1. CsMg6Hg2SbTe7 [P212121], (001) surface: ML-r2SCAN ionization energy 3.55 eV
2. Ni3V2O8 [P-1], (011) surface: ML-r²SCAN+U+rVV10 ionization energy 7.19 eV
3. MgP2N4(11-20) surface [R-3]: ML-r2SCAN ionization energy 5.35 eV
4. RbMg(CO3)F [P-62m], (20-21) surface: ML-r2SCAN ionization energy 5.29 eV
5. Ca3Sr2Ge2N6(110) surface [C2/c]: ML-r2SCAN ionization energy 2.83 eV
6. Ba3Cd7F20(20-1) surface [C2/m]: ML-r²SCAN+rVV10 ionization energy 7.96 eV
7. AsCl(102) surface [P2_1/c]: ML-r2SCAN ionization energy 6.33 eV
8. GaVO4 (gallium vanadate) [I4_1md], (100) slab: ML-r²SCAN+U+rVV10 ionization energy 7.66 eV
9. AgHg2ZnOCl3(001) surface [P-1]: ML-r2SCAN ionization energy 6.51 eV
10. ScInSe3(001) surface [P2_1/m]: ML-r2SCAN ionization energy 6.31 eV
11. Mg31MnO32(110) surface [Pm-3m]: ML-r2SCAN ionization energy 3.35 eV
12. Zn2TeS [R3m], (11-20) surface: ML-r2SCAN ionization energy 5.44 eV